Sr2Ta2O5N (P42/mmc, #131) was studied in ML-r2SCAN, where its shear modulus equals 112 GPa.
Within ML-r2SCAN, La3MoSi6O18 (P3, #143) is found to have a shear modulus of 39 GPa.
HoBaGe (P63mc, #186) was studied in ML-r2SCAN, where its shear modulus equals 19 GPa.
Within ML-r2SCAN+rVV10, CsCe2Tl2CuSe6 (R3) is found to have a shear modulus of 14 GPa.
Within ML-r2SCAN, MgAg4Ga3 (C2/m, #12) is found to have a shear modulus of 18 GPa.
Ba3Sr6Ca8Ga4Ir2 (C2/m) was studied in ML-r2SCAN, where its shear modulus equals 11 GPa.
Zr2FeCoSb2O12 (P-3) was studied in ML-r2SCAN+U, where its shear modulus equals 93 GPa.
Within ML-r2SCAN, GeSi2O2 (P2221, #17) is found to have a shear modulus of 45 GPa.